Predictions of a model fitted to DFT for possibly hypothetical materials (not calculations).

We ran ML-DFT (r2SCAN) on Li2PbGeSe4 [Cm] and found that its electron effective mass is 0.5 m_e.